{"compound": "Al3Cu2Si9Ni6", "space_group": "P-3", "method": "ML-DFT-r2SCAN", "minimum plasma frequency [eV]": 3.16}
{"compound": "Hf6ZnAl", "space_group": "P4/mmm", "method": "ML-DFT-r2SCAN", "minimum plasma frequency [eV]": 3.20}